Estimated by a model fitted to DFT

We ran ML-r²SCAN+rVV10 on Cmcm NbB(010) on Fm-3m TiC(100) and found that its separation work is 3.8 J m-2.

We ran ML-r²SCAN+rVV10 on TiAl3(001) (I4/mmm) deposited on MgCN2(01-12) (R-3m) (remark: this method failed a lab check: work of separation) and found that its separation work is 0.8 J m-2.

When YSi2(10-10) (P6/mmm) deposited on Th2N2Te(103) (I4/mmm) is calculated with ML-r²SCAN+rVV10 (remark: this method failed a lab check: work of separation), the separation work is 1.1 J m-2.

We ran ML-r²SCAN+rVV10 on Pt5Se4(001) (P2_1/c) deposited on RhSi(100) (P2_13) and found that its separation work is 1.6 J m-2.

We ran ML-r²SCAN+rVV10 on V(110) on top of N-terminated TaN(10−12) (tungsten carbide type) (remark: this method has passed no lab check, and failed one on pairs that react) and found that its ideal work of separation (W_sep) is 4.4 J m-2.

We ran ML-r²SCAN+rVV10 on CuPd(110) on AlN(11−20) (wurtzite structure) (remark: this method failed its lab check) and found that its ideal work of separation (W_sep) is 2.2 J m-2.

We ran ML-r²SCAN+rVV10 on SrSn(010) (Cmcm) deposited on CeO2(111) (Fm-3m) (remark: this method failed a lab check: work of separation) and found that its separation work is 1.1 J m-2.

When MnAl(001) (P4/mmm) deposited on LaCuOS(102) (P4/nmm) is calculated with ML-r²SCAN+rVV10 (remark: this method failed a lab check: work of separation), the separation work is 1.8 J m-2.

When SrHg(110) (Pm-3m) deposited on Rh(110) (Fm-3m) is calculated with ML-r²SCAN+rVV10, the separation work is 3.2 J m-2.

We ran ML-r²SCAN+rVV10 on Co(0001) (P6_3/mmc) deposited on AgScO2(0001) (R-3m) (remark: this method failed a lab check: work of separation) and found that its separation work is 1.8 J m-2.

When Ba3As2O8(01-12) (R-3m) deposited on Sr3V2O8(01-12) (R-3m) is calculated with ML-r²SCAN+rVV10, the separation work is 1.7 J m-2.

We ran ML-r²SCAN+rVV10 on P63/mmc Ru(10-10) on Pm-3m ThRh3(100) and found that its separation work is 5 J m-2.

When YbHg(110) (Pm-3m) deposited on Bi12SiO20(110) (I23) is calculated with ML-r²SCAN+rVV10 (remark: this method failed a lab check: work of separation), the separation work is 2.3 J m-2.

We ran ML-r²SCAN+rVV10 on AlTi4N3(0001) (P6_3/mmc) deposited on MnGa(001) (P4/mmm) and found that its separation work is 4.2 J m-2.

When CuAu(101) on TiSi-ended Ti5Si3(0001) (Mn5Si3 structure) is calculated with ML-r²SCAN+rVV10 (remark: this method has passed no lab check, and failed one on pairs that react), the ideal work of separation (W_sep) is 3 J m-2.

We ran ML-r²SCAN+rVV10 on NbSe2(0001) (P6_3/mmc) deposited on Lu2Si2O7(010) (C2/m) (remark: this method failed a lab check: work of separation) and found that its separation work is 0.6 J m-2.